Surrogate-model predictions for real and hypothetical materials (not calculations):

We ran ML-r²SCAN+U on SrAlF5 in C2/c and found that its electron effective mass along [001] is 0.53 m_e.

We ran ML-r²SCAN+U on Cs2MnU3O12 in R-3m and found that its electron effective mass along [001] is 5.3 m_e.

When Ag2ZnH4 in I4/mmm is calculated with ML-r2SCAN meta-GGA, the electron effective mass along [001] is 0.41 m_e.

When Cs4CaS3 in P4/ncc is calculated with ML-r²SCAN+rVV10, the electron effective mass along [001] is 0.46 m_e.

We ran ML-r²SCAN+rVV10 on K2NaTlF6 in R-3 and found that its electron effective mass along [001] is 0.91 m_e.

When Ag2InAlTe4 in I-42m is calculated with ML-r²SCAN+rVV10, the electron effective mass along [001] is 0.122 m_e.

When ZnCo2GeO6 in R3 is calculated with ML-r²SCAN+U, the electron effective mass along [001] is 1.65 m_e.

When PdSe2 in Pbca is calculated with ML-r2SCAN meta-GGA, the electron effective mass along [001] is 0.90 m_e.

When Hg2MgF4 in Cmmm is calculated with ML-r2SCAN meta-GGA, the electron effective mass along [001] is 0.58 m_e.

We ran ML-r²SCAN+rVV10 on K2InGaTe4 in Pnma and found that its electron effective mass along [001] is 0.49 m_e.

When LuBF6 in C2 is calculated with ML-r2SCAN meta-GGA, the electron effective mass along [001] is 0.64 m_e.

We ran ML-r²SCAN+rVV10 on In4SiSe4S4 in R3 and found that its electron effective mass along [001] is 0.268 m_e.

We ran ML-r²SCAN+rVV10 on Cs7RbLi4Ga4P8 in P42/m and found that its electron effective mass along [001] is 0.60 m_e.

When FrSO2Br in Pmmn is calculated with ML-r²SCAN+rVV10, the electron effective mass along [001] is 5.7 m_e.

We ran ML-r2SCAN meta-GGA on Na2PtCdO4 in I-42m and found that its electron effective mass along [001] is 2.06 m_e.

When C16H14RuTe8 in P2_1/c is calculated with ML-r²SCAN+rVV10, the electron effective mass along [001] is 1.19 m_e.

When Ni3MoO6 in R-3 is calculated with ML-r2SCAN meta-GGA, the electron effective mass along [001] is 3.6 m_e.

We ran ML-r²SCAN+rVV10 on KAgPbTe3 in P-1 and found that its electron effective mass along [001] is 0.51 m_e.

We ran ML-r²SCAN+rVV10 on K2MgCdAs2 in P-4m2 and found that its electron effective mass along [001] is 0.204 m_e.

We ran ML-r2SCAN meta-GGA on Ba4NiRe2O12 in R3m and found that its electron effective mass along [001] is 8.2 m_e.

We ran ML-r²SCAN+rVV10 on Cs3Au3As2 in R-3m and found that its electron effective mass along [001] is 0.61 m_e.

We ran ML-r²SCAN+U on AsCrO3 in R-3c and found that its electron effective mass along [001] is 1.48 m_e.

We ran ML-r²SCAN+U on Cu3W4Br12 in R-3 and found that its electron effective mass along [001] is 5.6 m_e.

When LiLuTeSe in Cm is calculated with ML-r²SCAN+rVV10, the electron effective mass along [001] is 0.53 m_e.

When LaBiO2S in P3m1 is calculated with ML-r2SCAN meta-GGA, the electron effective mass along [001] is 0.84 m_e.

When C11H12N2O4S in P-1 is calculated with ML-r²SCAN+U, the electron effective mass along [001] is 4.8 m_e.

When CsNaZrF6 in P312 is calculated with ML-r2SCAN meta-GGA, the electron effective mass along [001] is 2.10 m_e.

We ran ML-r²SCAN+rVV10 on Rb4Au2SbPt in Amm2 and found that its electron effective mass along [001] is 0.62 m_e.

We ran ML-r2SCAN meta-GGA on Sr2BeWN4 in Pmn2_1 and found that its electron effective mass along [001] is 1.26 m_e.

We ran ML-r2SCAN meta-GGA on Ca3Y3NbSi2O14 in P321 and found that its electron effective mass along [001] is 2.18 m_e.

We ran ML-r²SCAN+rVV10 on CdMg3Br8 in R-3m and found that its electron effective mass along [001] is 0.46 m_e.

When Sr2FeS3 in Aem2 is calculated with ML-r²SCAN+rVV10, the electron effective mass along [001] is 5.0 m_e.